Estimated by a model fitted to DFT

ML-predicted HSE06 hybrid DFT predicts that a complex of a magnesium-on-gallium substitution and a strontium-on-gallium substitution (Mg_Ga–Sr_Ga) in gallium nitride has a binding energy (positive if they attract) (Mg_Ga(-1) + Sr_Ga(+1) → Mg_Ga–Sr_Ga(0)) of 0.73 eV.
ML-HSE06 hybrid DFT gives Ga on Zn's site next to Y on Zn's site in wurtzite ZnO in P63mc a binding energy (positive if they attract) (between neutral defects) of -0.43 eV.
estimated HSE06 hybrid DFT gives a complex of an arsenic-on-oxygen substitution and a strontium-on-hafnium substitution (As_O–Sr_Hf) in polar orthorhombic hafnium oxide in No. 29 a binding energy (positive if they attract) (As_O(+5) + Sr_Hf(0) → As_O–Sr_Hf(+5)) of 3.27 eV.
ML-estimated HSE06 hybrid DFT gives N on Si's site next to Sc on Si's site in 4H-SiC in P63mc a binding energy (positive if they attract) (N_Si(+1) + Sc_Si(0) → N_Si–Sc_Si(+1)) of 0.88 eV.
surrogate HSE06 hybrid DFT gives a complex of a substitutional hydrogen dopant and an interstitial fluorine atom (H_Si–F_i) in silicon a binding energy (positive if they attract) (Fermi level at the conduction band's bottom) of 0.74 eV.
ML-HSE06 hybrid DFT gives a complex of a strontium-on-aluminum substitution and a vacancy on the aluminum sublattice (Sr_Al–V_Al) in α-alumina a binding energy (positive if they attract) (Sr_Al(0) + v_Al(+1) → Sr_Al–v_Al(+1)) of 2.41 eV.
ML-HSE06 hybrid DFT gives Li on Zr's site next to W on Hf's site in HfZrO4 in Pc (an ordered alloy) a binding energy (positive if they attract) (Li_Zr(-3) + W_Hf(+2) → Li_Zr–W_Hf(-1)) of 1.43 eV.
ML-HSE06 hybrid DFT predicts that a complex of a barium-on-zirconium substitution and a scandium-on-zirconium substitution (Ba_Zr–Sc_Zr) in monoclinic zirconia in No. 14 has a binding energy (positive if they attract) (Ba_Zr(+1) + Sc_Zr(-1) → Ba_Zr–Sc_Zr(0)) of 0.92 eV.
ML-estimated HSE06 hybrid DFT predicts that a complex of a molybdenum-on-gallium substitution and an interstitial hydrogen atom (Mo_Ga–H_i) in β-gallium oxide has a binding energy (positive if they attract) (Mo_Ga(0) + H_i(+1) → Mo_Ga–H_i(+1)) of 0.1 eV.
estimated HSE06 hybrid DFT gives a complex of a molybdenum-on-aluminum substitution and a vacancy on the arsenic sublattice (Mo_Al–V_As) in aluminum arsenide a binding energy (positive if they attract) (between neutral defects) of 1.82 eV.
surrogate HSE06 hybrid DFT predicts that a complex of a gallium-on-silicon substitution and a palladium-on-silicon substitution (Ga_Si–Pd_Si) in zinc blende SiGe (ordered alloy structure) has a binding energy (positive if they attract) (between neutral defects) of 0.42 eV.
ML-estimated HSE06 hybrid DFT predicts that Mg on Ge's site next to Si on Ge's site in diamond-cubic Ge in Fd-3m has a binding energy (positive if they attract) (between neutral defects) of -0.03 eV.